# Surrogate-model predictions for possibly hypothetical materials (not first-principles results)

| Crystal | Functional | Energy per unit interface area [J/m2] |
|---|---|---|
| interface between TaNi2 and SiGe(110) | ML-r²SCAN | 0.44 |
| interface between TaPd2 and BP(001) | ML-r²SCAN | 1.16 |
| interface between NbSi2 and ZnSe(110) | ML-r²SCAN | 1.50 |
| interface between TiC and AlP(110) | ML-r²SCAN | 0.78 |
| interface between LaSn3 and CdSe(10-10) | ML-r²SCAN | -0.60 |
| CaSi on 6H-SiC(0001) | ML-r²SCAN | 1.91 |
| VSb2 on AlGaSb2(001) | ML-r²SCAN | 0.80 |
| interface between Ti2Cu3 and BP(110) | ML-r²SCAN | 0.42 |
| interface between NbH2 and ZnS(110) | ML-r²SCAN | 0.84 |
| interface between Mn2Ga5 and Si(100), with interfacial Al | ML-r²SCAN | 1.42 |
| PtGe on AlGaAs2(001) | ML-r²SCAN | 0.65 |
| interface between PtIn2 and In2AsP(110) | ML-r²SCAN | 0.84 |
| interface between ScPd2Ga and SiGe(100) | ML-r²SCAN | 0.46 |
| interface between Ti3Pd5 and Si(110) | ML-r²SCAN | -0.09 |
| Ti3Pd5 on GaN(000-1) | ML-r²SCAN | 0.83 |
| interface between ScGa2 and β-Ga2O3(001) | ML-r²SCAN | -0.63 |
| interface between YIn3 and CdTe(001) | ML-r²SCAN | -0.12 |
| interface between LaIr2 and GaSb(100) | ML-r²SCAN | 0.20 |
| interface between La3S4 and SiGe(110) | ML-r²SCAN | 0.91 |
| interface between CuTe and Si(111) | ML-r²SCAN | 0.31 |
| interface between Pt3Te4 and InGaP2(001) | ML-r²SCAN | 0.50 |
| interface between Ta2B and 3C-SiC(110) | ML-r²SCAN | 2.50 |
| interface between Ti3Au and GaN(000-1) | ML-r²SCAN | -0.51 |
| interface between Mg2Y and c-BN(001) | ML-r²SCAN | 2.38 |
| interface between WB and BAs(110) | ML-r²SCAN | 2.19 |
| interface between Au3Cu and GaN(10-10) | ML-r²SCAN | 1.46 |
| interface between YCu2 and Ga2AsP(001) | ML-r²SCAN | -0.98 |
| interface between CrB and diamond(100) | ML-r²SCAN | 4.69 |
| interface between ZrRh3 and InGaAs2(001) | ML-r²SCAN | 0.30 |
| Ga on c-BN(001) | ML-r²SCAN | 4.28 |
| Ta5B6 on AlGaN2(000-1) | ML-r²SCAN | 1.49 |
| interface between HfGa2 and InP(100) | ML-r²SCAN | 0.50 |